Values estimated by a neural network for possibly hypothetical materials (not first-principles results)

We ran ML-r2SCAN+rVV10 on P-4m2 InGaSb2(100) [zincblende (110)] on I41/amd CaCrO4(110) (remark: this method failed a lab check) and found that its work of separation is 0.48 J/m².